crystal  symmetry  case  functional  remark  result
La3YPd2  #26  -  ML-r2SCAN  -  resistivity times mean free path 24.6 ×10⁻¹⁶ Ω m²
Li6WO6  #148  -  ML-r2SCAN shifted to the HSE06 gap  -  onset of direct absorption at 10 per μm 5.24 eV
Ga82Sb8Te10 glass  -  -  ML-r2SCAN+rVV10  a learned potential made the glass  mean bond length 2.609 Å
MgIn2GeN4  I-42m  -  ML-DD-r2SCANH with spin-orbit coupling  -  excess of the least direct gap over the band gap by DD-r2SCANH 0.001 eV
LiGeSeS  P1  -  ML-r2SCAN+rVV10 and r2SCAN  -  total infrared intensity 1223 km/mol
BaSnGa4O8  #44  -  ML-r2SCAN with spin–orbit coupling  -  r2SCAN gap with the coupling 3.42 eV
CoInVF6  #149  -  ML-r2SCAN+U  -  Debye temperature of the mean phonon frequency 473 K
CuCdBeGaTe4  P-1  -  ML-r2SCAN+rVV10 shifted to the HSE06 gap  -  birefringence at 589 nm 0.132
film of osmium diphosphide (101) [Pnnm] on molybdenum ditelluride (0001) [P63/mmc]  -  -  ML-r2SCAN+rVV10 with HSE06 band edges  -  conduction offset (film less substrate) 0.27 eV
LuNbO4  C2/c  interstitial K  ML-r2SCAN, against HSE06's band edges  -  defect's deepest level, from the nearer band edge 1.09 eV
Nd11Y5O24  C2  -  ML-r2SCAN and HSE06  -  largest clamped film e31f 0.0287 C/m²
Y2Cu3  #64  -  ML-r2SCAN  -  mean interband ε2 from 800 to 2500 nm 50.3